Zn(0001)/YB₂(101̄1) interface; ML-r2SCAN+rVV10 (remark: this method failed a lab check); work of separation W_sep: 2.05 J m⁻²